ML estimates for real and hypothetical materials.

With ML-r²SCAN, we obtain for hexagonal Al3 Ca3 Ga2 [P6_3/mmc] a shear elastic modulus of 36.5 GPa.

With ML-r2SCAN+rVV10 with HSE06 band edges, we obtain for a cubic CdSe(110)/cubic CdSe(110) heterostructure, lattice match 2 a hole barrier from the film into the substrate of 0.05 eV.

With ML-r2SCAN+rVV10, we obtain for trigonal Co1 Mg1 Sb6 [P-3m1] a shear elastic modulus of 28.1 GPa.

With ML-r²SCAN, we obtain for monoclinic Ba8 O14 Pd1 Si2 [C2/m] a heat of formation of -2.85 eV/atom.

With ML-r2SCAN with HSE06's shift, we obtain for amorphous Ge23Sn3Se74 (remark: a learned potential made the glass; this method failed a lab check) an estimated Tauc-plot optical bandgap of 1.65 eV.

Calculations on a (0001)-oriented surface of hexagonal As4 Cu6 Sr1 [P-6m2] with ML-r²SCAN yield an E_vac − EF of 3.66 eV.

Calculations on a-Si0.67Sr0.2Y0.13Ox with ML-r²SCAN (remark: a learned potential made the glass) yield a form. energy of -3.13 eV/atom.

Calculations on a-Sn0.52Ca0.35W0.13Ox with ML-r2SCAN+rVV10 (remark: a learned potential made the glass) yield a ρ of 5.56 g/cc.

Calculations on amorphous Ge27Se67Te6 with ML-r2SCAN with HSE06's shift (remark: a learned potential made the glass; this method failed a lab check) yield an estimated Tauc-plot optical bandgap of 1.59 eV.

Calculations on monoclinic Zr5H18C5N2O4 [P2_1/c] with ML-HSE06 yield an estimated VBM–CBM gap of 3.25 eV.

With ML-r2SCAN+rVV10, we obtain for CsRb3Sn4I12 [P21/c] an effective mass of electrons of 0.41 m_0.

With ML-r²SCAN, we obtain for amorphous Ge39Pb37B24 oxynitride with 20% N (remark: a learned potential made the glass) an ε(0) of 13.2.